Task: estimate the ML-HSE06 result for amorphous Si82Sc18 oxynitride with 26% N (remark: a learned potential made the glass).
Answer: predicted energy gap including band tails 4.43 eV